{"formula": "a-Si0.78Ta0.11B0.11O0.317N1.122", "xc": "ML-DFT-r2SCAN", "remark": "a learned potential made the glass", "static dielectric constant": 9}
{"formula": "amorphous 44.7ZnO-37.6SnO2-10.6Al2O3-7.1In2O3 (mol%)", "xc": "ML-DFT-r2SCAN", "remark": "a learned potential made the glass", "static dielectric constant": 14}
{"formula": "amorphous Si62Al15B12Ti11 oxide", "xc": "ML-DFT-r2SCAN", "remark": "a learned potential made the glass", "static dielectric constant": 4.8}
{"formula": "amorphous 82WO3-18MgO (mol%)", "xc": "ML-DFT-r2SCAN", "remark": "a learned potential made the glass", "static dielectric constant": 10}
{"formula": "a-H33Si22O45 (1.779 g/cm3)", "xc": "ML-DFT-r2SCAN", "remark": "a learned potential made the glass", "static dielectric constant": 4.0}
{"formula": "a-Sb25As9Ge12S54", "xc": "ML-DFT-r2SCAN", "remark": "a learned potential made the glass", "static dielectric constant": 14}
{"formula": "amorphous Al38Hf33Si29 oxynitride with 22% N", "xc": "ML-DFT-r2SCAN", "remark": "a learned potential made the glass", "static dielectric constant": 11}
{"formula": "a-Ge27Te43Se30", "xc": "ML-DFT-r2SCAN", "remark": "a learned potential made the glass", "static dielectric constant": 16}
{"formula": "amorphous 22.8Al2O3-38.9MgO-26.8HfO2-11.4La2O3 (mol%)", "xc": "ML-DFT-r2SCAN", "remark": "a learned potential made the glass", "static dielectric constant": 14}
{"formula": "a-Si0.75B0.13Mg0.12O1.044N0.514", "xc": "ML-DFT-r2SCAN", "remark": "a learned potential made the glass", "static dielectric constant": 5.8}
{"formula": "a-Ge22Si32Te46", "xc": "ML-DFT-r2SCAN", "remark": "a learned potential made the glass", "static dielectric constant": 16}
{"formula": "amorphous Ge14Sb19Se45Te22", "xc": "ML-DFT-r2SCAN", "remark": "a learned potential made the glass", "static dielectric constant": 19}